Neural-network predictions.

When Nb vacancy migration in SrNb8Sn3O24 [#5] (ion charge: 2, path: the easiest) is calculated with ML-HSE06 on a learned potential's paths, the migration barrier is 2.38 eV.
We ran ML-r²SCAN on a learned potential's paths on Zr vacancy migration in DyZrPb [#129] (path: the easiest) and found that its migration barrier is 1.27 eV.
We ran ML-r²SCAN on a learned potential's paths on Sr migration by the vacancy mechanism in YMnSr2 [Cmcm] (path: the easiest) and found that its migration barrier is 0.45 eV.
We ran ML-HSE06 on a learned potential's paths on Cu migration by the vacancy mechanism in AgCuP2S6 [C2/c] (charge: 2, path: the easiest) and found that its migration barrier is 0.84 eV.
When O vacancy migration in LaNO [#12] (ion charge: -2, path: the easiest) is calculated with ML-r²SCAN on a learned potential's paths, the migration barrier is 0.74 eV.
We ran ML-r²SCAN on a learned potential's paths on As migration by the vacancy mechanism in Ga3B4Mo4As7 [I-42d] (path: the easiest) and found that its migration barrier is 1.79 eV.
When Mg vacancy migration in α-Mg2GeO4 (ion charge: 2, path: the easiest) is calculated with ML-HSE06 on a learned potential's paths, the migration barrier is 0.77 eV.
We ran ML-r²SCAN on a learned potential's paths on P vacancy migration in Si7C8P [#12] (path: the easiest) and found that its migration barrier is 3.58 eV.
When O vacancy migration in SrO [#225] (ion charge: -2, path: the easiest) is calculated with ML-HSE06 on a learned potential's paths, the migration barrier is 1.59 eV.
We ran ML-r²SCAN on a learned potential's paths on Mg vacancy migration in Mg5SrO6 [#12] (ion charge: 2, path: the easiest) and found that its migration barrier is 1.37 eV.
When O vacancy migration in Ca4Mn3O10 [#64] (ion charge: -2, path: the easiest) is calculated with ML-HSE06 on a learned potential's paths, the migration barrier is 0.67 eV.
We ran ML-r²SCAN on a learned potential's paths on Zr vacancy migration in Zr3Sc4Sn7Pd4Rh [#189] (path: the easiest) and found that its migration barrier is 2.38 eV.
We ran ML-r²SCAN on a learned potential's paths on O migration by the vacancy mechanism in Pr2O(GeN2)2 [C2/c] (charge: -2, path: the easiest) and found that its migration barrier is 1.41 eV.
We ran ML-r²SCAN on a learned potential's paths on Tc migration by the vacancy mechanism in Tc [P63/mmc] (path: the easiest) and found that its migration barrier is 1.11 eV.
We ran ML-r²SCAN+rVV10 on a learned potential's paths on migration of the Lu interstitial in Lu2Te3 [#70] (ion charge: 3, path: the easiest) and found that its migration barrier is 1.95 eV.
When Fe migration by the vacancy mechanism in CsFeMoO5 [P3121] (charge: 3, path: the easiest) is calculated with ML-r²SCAN on a learned potential's paths, the migration barrier is 1.36 eV.
We ran ML-HSE06 on a learned potential's paths on migration of the Ba interstitial in BaScO(BO3) [#62] (ion charge: 2, path: the easiest) and found that its migration barrier is 0.48 eV.
When Ba vacancy migration in Ba2Hf7O16 [#148] (ion charge: 2, path: the easiest) is calculated with ML-HSE06 on a learned potential's paths, the migration barrier is 1.17 eV.
When migration of the Ba interstitial in HgBaTe2 [#115] (ion charge: 2, path: the easiest) is calculated with ML-r²SCAN+rVV10 on a learned potential's paths, the migration barrier is 0.49 eV.
When Sr vacancy migration in Sr7MgInPd7 [#129] (path: the easiest) is calculated with ML-r²SCAN on a learned potential's paths, the migration barrier is 0.55 eV.
When migration of the Sr interstitial in Sr3Al3TaSi2S14 [#150] (ion charge: 2, path: the easiest) is calculated with ML-HSE06 on a learned potential's paths, the migration barrier is 0.79 eV.
We ran ML-r²SCAN on a learned potential's paths on O vacancy migration in ZnUO4 [#13] (ion charge: -2, path: the easiest) and found that its migration barrier is 0.60 eV.
When Sc vacancy migration in LaPdSc3 [#107] (path: the easiest) is calculated with ML-r²SCAN on a learned potential's paths, the migration barrier is 0.55 eV.
When Sr vacancy migration in Sr2YTaS6 [#14] (ion charge: 2, path: the easiest) is calculated with ML-r²SCAN+U on a learned potential's paths, the migration barrier is 1.63 eV.
We ran ML-r²SCAN on a learned potential's paths on Ru vacancy migration in RuGe [#198] (path: the easiest) and found that its migration barrier is 2.86 eV.
We ran ML-HSE06 on a learned potential's paths on migration of the Mn interstitial in MnVO3 [#9] (ion charge: 2, path: the easiest) and found that its migration barrier is 1.09 eV.
We ran ML-HSE06 on a learned potential's paths on migration of the Mg interstitial in Mg2(TeO3)Br2 [#56] (ion charge: 2, path: the easiest) and found that its migration barrier is 0.93 eV.
We ran ML-r²SCAN+U+rVV10 on a learned potential's paths on Cl migration by the vacancy mechanism in Cs3U2SCl10 [I4/mmm] (charge: -1, path: the easiest) and found that its migration barrier is 0.42 eV.
We ran ML-r²SCAN on a learned potential's paths on Li vacancy migration in Li8AsNb7O24 [#146] (ion charge: 1, path: the easiest) and found that its migration barrier is 1.26 eV.
We ran ML-r²SCAN on a learned potential's paths on migration of the Ca interstitial in CTAS (Ca3Al3TaSi2O14) (ion charge: 2, path: the easiest) and found that its migration barrier is 0.52 eV.
When O vacancy migration in CaO [#225] (ion charge: -2, path: the easiest) is calculated with ML-HSE06 on a learned potential's paths, the migration barrier is 1.95 eV.
We ran ML-r²SCAN on a learned potential's paths on Ca vacancy migration in Ca2Pb7O16 [#148] (ion charge: 2, path: the easiest) and found that its migration barrier is 1.85 eV.